Formula, Symmetry, Method, Small-sphere absorption in water over the 700–1350 nm range [μm²/μm³]
Sc5Al2As, I4/mcm, ML-DFT-r2SCAN, 5.89
C₈Bi₂S, C2/m, ML-DFT-r2SCAN, 9.4